GaS5ScSr2 (Cmc21), Si dopant on a Ga site (SiGa), under the most favorable growth conditions for the defect | ML-r2SCAN with HSE06 band edges (remark: further charges may be stable) | formation energy with Fermi level at valence band top (charge +1): -1.46 eV
Ca3Ga2N4 (C2/c), La on Ca's site, in the growth that favours it most | ML-r2SCAN with HSE06 band edges (remark: further charges may be stable) | formation energy with Fermi level at valence band top (charge +1): -1.15 eV
InO3PS (P21/m), O self-interstitial (O_{i}), under the most favorable growth conditions for the defect | ML-r2SCAN with HSE06 band edges (remark: further charges may be stable) | formation energy with Fermi level at valence band top (charge +1): 1.78 eV
Ba2ZrTiO6 (Fm-3m), Al on Ti's site, in the growth that favours it most | ML-r2SCAN with HSE06 band edges (remark: further charges may be stable) | formation energy with Fermi level at valence band top (charge +1): 1.02 eV
Ge2O7Y2 (C2/m), O vacancy defect (VO), under the most favorable growth conditions for the defect | ML-r2SCAN with HSE06 band edges (remark: further charges may be stable) | formation energy with Fermi level at valence band top (charge +1): -1.34 eV
B2BaLa2O7 (R32), Al dopant on a La site (AlLa), under the most favorable growth conditions for the defect | ML-r2SCAN with HSE06 band edges (remark: further charges may be stable) | formation energy with Fermi level at valence band top (charge +1): 0.97 eV
CaCu2O2 (Pnma), N on O's site, in the growth that favours it most | ML-r2SCAN with HSE06 band edges (remark: further charges may be stable) | formation energy with Fermi level at valence band top (charge +1): 3.54 eV
Hg6Mg5MnSe12 (Cm), Mg vacancy defect (VMg), under the most favorable growth conditions for the defect | ML-r2SCAN+rVV10 with HSE06 band edges (remark: further charges may be stable) | formation energy with Fermi level at valence band top (charge +1): 1.46 eV
SrO (Fm-3m), Cl on O's site, in the growth that favours it most | ML-r2SCAN with HSE06 band edges (remark: further charges may be stable) | formation energy with Fermi level at valence band top (charge +1): -2.50 eV
CdSe (F-43m), Br dopant on a Se site (BrSe), under the most favorable growth conditions for the defect | ML-r2SCAN+rVV10 with HSE06 band edges (remark: further charges may be stable) | formation energy with Fermi level at valence band top (charge +1): -1.03 eV
AsRhS (Pmn21), S self-interstitial (S_{i}), under the most favorable growth conditions for the defect | ML-r2SCAN with HSE06 band edges (remark: further charges may be stable) | formation energy with Fermi level at valence band top (charge +1): 3.34 eV
Ag2BeGeS4 (I-4), Ge-on-Ag antisite (GeAg), under the most favorable growth conditions for the defect | ML-r2SCAN with HSE06 band edges (remark: further charges may be stable) | formation energy with Fermi level at valence band top (charge +1): 0.31 eV
Al2O7Si2 (C2/c), interstitial H (H_{i}), under the most favorable growth conditions for the defect | ML-r2SCAN with HSE06 band edges (remark: further charges may be stable) | formation energy with Fermi level at valence band top (charge +1): -2.24 eV
Bi2O21S6 (P-1), Ag dopant on an O site (AgO), under the most favorable growth conditions for the defect | ML-r2SCAN+rVV10 with HSE06 band edges (remark: further charges may be stable) | formation energy with Fermi level at valence band top (charge +1): -1.15 eV
Ba3Mg3Se8Zn2 (C2/c), Mg vacancy defect (VMg), under the most favorable growth conditions for the defect | ML-r2SCAN+rVV10 with HSE06 band edges (remark: further charges may be stable) | formation energy with Fermi level at valence band top (charge +1): 1.37 eV
Ca3Ga3O14SbSi2 (P321), Ca vacancy defect (VCa), under the most favorable growth conditions for the defect | ML-r2SCAN with HSE06 band edges (remark: further charges may be stable) | formation energy with Fermi level at valence band top (charge +1): 3.57 eV